Surrogate-model predictions

At the surrogate HSE06 level, Te on the O sublattice directly beside an extra Na atom between lattice sites in monoclinic HfO2 (remark: shallow levels aren't counted) shows a +3/+1 level relative to the VBM of 1.83 eV.